Estimates for ideal, clean interfaces

[ML-r2SCAN+rVV10] Pm-3m YAg(110)/P6/mmm NbB2(10-11) stack: W_sep = 2.76 J m⁻²
[ML-r2SCAN+rVV10] Pnma ThSe2(001)/Fm-3m Li2O(111) stack: W_sep = 0.85 J m⁻²
[ML-r2SCAN+rVV10] I4/mcm Ta2Ni(110)/R-3m KLaO2(0001) stack (remark: this method failed a lab check: work of separation): W_sep = 0.59 J m⁻²
[ML-r2SCAN+rVV10] R32 Ni3S2(10-11)/P4/nmm SrHCl(001) stack (remark: this method failed a lab check: work of separation): W_sep = 0.69 J m⁻²
[ML-r2SCAN+rVV10] I4/mmm SrGa4(101)/Pm-3m YPt3(100) stack: W_sep = 3.82 J m⁻²
[ML-r2SCAN+rVV10] Pnma SrCO3(101)/P2_1/m TiS3(001) stack: W_sep = 0.27 J m⁻²
[ML-r2SCAN+rVV10] I-43d Cu15Si4(110) on I4/mcm Hf2Ge(211): W_sep = 3.45 J m⁻²
[ML-r2SCAN+rVV10] Pm-3m PaIr3(100)/Fm-3m Rh(100) stack: W_sep = 5.03 J m⁻²
[ML-r2SCAN+rVV10] Zn(0001) on TiO2(001) (brookite structure) (remark: this method failed a lab check: a work of adhesion's change between two substrates): W_sep = 0.68 J m⁻²
[ML-r2SCAN+rVV10] P6/mmm CoSn(20-21)/Fm-3m Au(111) stack: W_sep = 2.22 J m⁻²
[ML-r2SCAN+rVV10] P6_3mc BeO(0001)A/R-3 CaSnO3(0001) stack: W_sep = 2.71 J m⁻²
[ML-r2SCAN+rVV10] P6_3/mmc Zr(0001)/R3m GeTe(11-20) stack (remark: this method failed a lab check: work of separation): W_sep = 2.58 J m⁻²
[ML-r2SCAN+rVV10] P4_2/mnm TiO2(101)/P-3m1 Pr2O2S(0001) stack: W_sep = 1.35 J m⁻²
[ML-r2SCAN+rVV10] Pbca ZnSb(100)/R-3m Ba2NF(10-14) stack: W_sep = 0.96 J m⁻²
[ML-r2SCAN+rVV10] Pnma BaCO3(100)/Fm-3m Be2C(111) stack: W_sep = 0.8 J m⁻²
[ML-r2SCAN+rVV10] Fm-3m Cu(111)/Pmmn Cu3Al(001) stack: W_sep = 3.38 J m⁻²
[ML-r2SCAN+rVV10] Pm-3m TiTc(100) on P63/mcm Sc5Ge3(10-10): W_sep = 4.12 J m⁻²
[ML-r2SCAN+rVV10] Re-terminated rhenium diboride-type ReB2(0001) covered by NiAl(110) (remark: this method has passed no lab check, and failed one on pairs that react): W_sep = 4.49 J m⁻²
[ML-r2SCAN+rVV10] F-43m ZnTe(110)/Fm-3m Cs2GeF6(110) stack: W_sep = 0.24 J m⁻²
[ML-r2SCAN+rVV10] Au(111) on LaPO4(001) (monazite structure) (remark: this method failed a lab check: a work of adhesion's change between two substrates): W_sep = 0.57 J m⁻²
[ML-r2SCAN+rVV10] Cmc21 Ca3Ti2O7(100) on Fm-3m AgCl(100): W_sep = 1.08 J m⁻²
[ML-r2SCAN+rVV10] P6_3/mcm Ti5Si3(0001)/Fm-3m YH2(111) stack: W_sep = 2.01 J m⁻²
[ML-r2SCAN+rVV10] C2/c LuNbO4(010)/P6_3mc InN(10-10) stack: W_sep = 0.79 J m⁻²
[ML-r2SCAN+rVV10] Cmcm NbB(010)/I-43d Bi4Si3O12(100) stack (remark: this method failed a lab check: work of separation): W_sep = 2.62 J m⁻²